Approximate values from a learned model (not calculations):

[ML-DFT-HSE06] amorphous gallium yttrium oxynitride (Y/(Ga+Y) = 0.31, N/(N+O) = 0.28) (remark: a learned potential made the glass): estimated Eg (with band tails) = 3.5 eV
[ML-DFT-r2SCAN] amorphous silicon aluminum oxynitride (Al/(Si+Al) = 0.46, N/(N+O) = 0.05) (remark: a learned potential made the glass): estimated Eg (with band tails) = 4.1 eV
[ML-DFT-HSE06] amorphous silicon yttrium oxynitride (Y/(Si+Y) = 0.22, N/(N+O) = 0.4) (remark: a learned potential made the glass): estimated Eg (with band tails) = 4.5 eV
[ML-DFT-r2SCAN] amorphous bismuth aluminum scandium oxynitride (Al/(Bi+Al+Sc) = 0.33, Sc/(Bi+Al+Sc) = 0.11, N/(N+O) = 0.18) (remark: a learned potential made the glass): estimated Eg (with band tails) = 2.2 eV
[ML-DFT-HSE06] amorphous Ga0.11Ge0.13Te0.27Se0.49 (remark: a learned potential made the glass): estimated E_gap (excl. tail states) = 1.7 eV
[ML-DFT-HSE06] amorphous Ge16As21Ga25Se22S16 (remark: a learned potential made the glass): estimated E_gap (excl. tail states) = 2.1 eV
[ML-DFT-HSE06] amorphous Mg0.71Si0.29O1.29 (remark: a learned potential made the glass): estimated Eg (with band tails) = 5.0 eV
[ML-DFT-HSE06] amorphous As0.19Sb0.16Te0.42Se0.23 (remark: a learned potential made the glass): estimated E_gap (excl. tail states) = 1.5 eV
[ML-DFT-HSE06] amorphous Y0.55Ga0.29Mg0.16O1.42 (remark: a learned potential made the glass): estimated Eg (with band tails) = 4.7 eV
[ML-r2SCAN+D3] amorphous Si0.16As0.34Se0.14S0.36 (remark: a learned potential made the glass): estimated E_gap (excl. tail states) = 2.1 eV
[ML-DFT-HSE06] amorphous Y0.42Al0.35Si0.23O1.61 (remark: a learned potential made the glass): estimated Eg (with band tails) = 5.5 eV
[ML-DFT-HSE06] amorphous Sn0.34Al0.07S0.59 (remark: a learned potential made the glass): estimated E_gap (excl. tail states) = 2.2 eV
[ML-DFT-HSE06] amorphous As0.25Sb0.08Se0.21S0.46 (remark: a learned potential made the glass): estimated E_gap (excl. tail states) = 2.3 eV
[ML-DFT-HSE06] amorphous Si0.53Y0.33Ti0.14O1.83 (remark: a learned potential made the glass): estimated Eg (with band tails) = 4.7 eV
[ML-DFT-r2SCAN] amorphous Y50Si50 oxide (remark: a learned potential made the glass): estimated Eg (with band tails) = 4.6 eV
[ML-DFT-r2SCAN] amorphous silicon lanthanum magnesium aluminum oxynitride (La/(Si+La+Mg+Al) = 0.22, Mg/(Si+La+Mg+Al) = 0.14, Al/(Si+La+Mg+Al) = 0.07, N/(N+O) = 0.23) (remark: a learned potential made the glass): estimated Eg (with band tails) = 3.4 eV
[ML-r2SCAN+D3] amorphous Si21Se79 (remark: a learned potential made the glass): estimated E_gap (excl. tail states) = 2.0 eV
[ML-r2SCAN+D3] amorphous As0.42Sb0.06Te0.3S0.22 (remark: a learned potential made the glass): estimated E_gap (excl. tail states) = 1.3 eV
[ML-DFT-HSE06] amorphous Ta0.46In0.37Si0.17O2.04 (remark: a learned potential made the glass): estimated Eg (with band tails) = 4.6 eV
[ML-DFT-HSE06] amorphous Mg44Al39Sc17 oxide (remark: a learned potential made the glass): estimated Eg (with band tails) = 4.9 eV
[ML-r2SCAN+D3] amorphous Ge0.17Si0.22S0.61 (remark: a learned potential made the glass): estimated E_gap (excl. tail states) = 2.5 eV
[ML-DFT-HSE06] amorphous Sc0.68La0.23Si0.09O1.54 (remark: a learned potential made the glass): estimated Eg (with band tails) = 5.2 eV
[ML-DFT-HSE06] amorphous Si0.1As0.16Sb0.74 (remark: a learned potential made the glass): estimated E_gap (excl. tail states) = 1.3 eV
[ML-DFT-HSE06] amorphous As62Te38 (remark: a learned potential made the glass): estimated E_gap (excl. tail states) = 1.4 eV
[ML-r2SCAN+D3] amorphous Ge11Ga6Te83 (remark: a learned potential made the glass): estimated E_gap (excl. tail states) = 0.9 eV
[ML-r2SCAN+D3] amorphous Ga0.33Si0.19Te0.09Se0.39 (remark: a learned potential made the glass): estimated E_gap (excl. tail states) = 1.8 eV
[ML-DFT-r2SCAN] amorphous Al90Sc10 oxynitride with 35% N (remark: a learned potential made the glass): estimated Eg (with band tails) = 3.0 eV
[ML-DFT-HSE06] amorphous Ge0.24Sb0.04Se0.72 (remark: a learned potential made the glass): estimated E_gap (excl. tail states) = 2.3 eV
[ML-DFT-HSE06] amorphous Ga0.28Ge0.13Si0.06Te0.53 (remark: a learned potential made the glass): estimated E_gap (excl. tail states) = 1.6 eV
[ML-DFT-HSE06] amorphous Ge0.06Si0.38Te0.23Se0.33 (remark: a learned potential made the glass): estimated E_gap (excl. tail states) = 2.1 eV
[ML-DFT-r2SCAN] amorphous Mg46Si41Ta13 oxide (remark: a learned potential made the glass): estimated Eg (with band tails) = 4.2 eV
[ML-DFT-HSE06] amorphous Ga0.21As0.27Te0.52 (remark: a learned potential made the glass): estimated E_gap (excl. tail states) = 1.5 eV